Estimated by a model fitted to DFT

estimated r2SCAN+rVV10 gives trigonal GaPO4(0001) on top of α-SnWO4(010) an ideal work of separation (W_sep) of 0.63 J m-2.